Rough figures, taken from calculations and perturbed at random

Within approximate r2SCAN, Cl migration by the interstitial mechanism in BeO in P63mc (wurtzite, charge +1) is found to have a long-range migration barrier (within the (0 0 1) plane) of 2 eV.